# Machine-learning estimates for possibly hypothetical materials (not simulated directly)

Compound	Symmetry	Functional	Debye temperature from the first moment of the phonon density of states [K]
Ba1 Cu1 Gd1 Te3	Cmcm, No. 63	ML-r²SCAN+rVV10	186
Ag1 Al1 Hg2 Te4	I-42m, No. 121	ML-r²SCAN+rVV10	217
Ir1 N1 Se1	P2_13, No. 198	ML-r²SCAN	670
In1 Se6 Y3	R3, No. 146	ML-r²SCAN	248